Machine-learning estimates for materials that may not exist (not calculations)

Formula & Symmetry & Case & Method & Remark & Result \\
\hline
LaMg3Ru & P21/m & - & ML-r²SCAN & - & resistivity ρ at 300 K 52 uOhm cm \\
Cs$_{4}$GdMnBi$_{2}$Cl$_{14}$ & R$\bar{3}$m & - & ML-r2SCAN and r2SCAN+rVV10 & - & electronic part of the relative permittivity (ε$_{el}$) 3.31 \\
Lu$_{2}$WO$_{6}$ (001) covered by BeO (11$\bar{2}$0) & - & - & ML-r2SCAN+rVV10 & this method failed a lab check & interface separation energy 1.86 J/m2 \\
K2Zn5As4 & Cmcm & - & ML-r²SCAN & - & electron band mass 0.144 m₀ \\
monolayer HfS2 on In(101) & - & - & ML-r2SCAN+rVV10 with HSE06 band edges & this method failed a lab check & electron Schottky barrier 0.24 eV \\
Hf$_{15}$RuO$_{32}$ & P1 & (100) face & ML-r²SCAN & - & surface energy 1.65 J/m2 \\
film of CuZn (110) on Si$_{3}$N$_{4}$ (10$\bar{1}$0) (β-silicon nitride type) & - & - & ML-r2SCAN+rVV10 & this method failed a lab check & work of interfacial separation per unit area 1.91 J/m2 \\
InV$_{3}$O$_{9}$ & P$\bar{1}$ & - & ML-r²SCAN & - & rigidity modulus 23.8 GPa \\
MgAuB & Pnma & (017) face & ML-r2SCAN+rVV10 & - & electron work function 4.20 eV \\
RuAl (100) on a KYS$_{2}$ (10$\bar{1}$4) substrate & - & - & ML-r2SCAN+rVV10 with HSE06 band edges & this method failed a lab check & electron Schottky barrier 0.83 eV \\
GaSb covered by a-B$_{0.9}$Al$_{0.1}$O$_{1.5}$ & - & - & ML-r2SCAN with hybrid band edges & a learned potential made the glass; this method failed a lab check & electron injection barrier 4.21 eV \\
NaN$_{3}$ (01$\bar{1}$2) deposited on YSF (0001) & - & - & ML-r2SCAN+rVV10 with HSE06 band edges & - & VBO (NaN$_{3}$ − YSF) -0.21 eV \\
NaAu$_{2}$ & Fd$\bar{3}$m & (310) face & ML-r²SCAN & - & surface energy 0.77 J/m2 \\
Ca$_{7}$CuZn$_{8}$O$_{16}$ & P1 & - & ML-HSE & - & estimated band gap 3.14 eV \\
GaAs/Al$_{0.625}$Ga$_{0.375}$As$_{0.4375}$Sb$_{0.5625}$ heterostructure, strained to GaAs (110) & - & - & ML-HSE06 + SOC & this method failed a lab check & VBO (GaAs − Al$_{0.625}$Ga$_{0.375}$As$_{0.4375}$Sb$_{0.5625}$) -0.49 eV \\
ScGa$_{2}$ deposited on AlAs (110) & - & - & ML-r²SCAN & - & areal energy density of the interface 0.54 J/m2 \\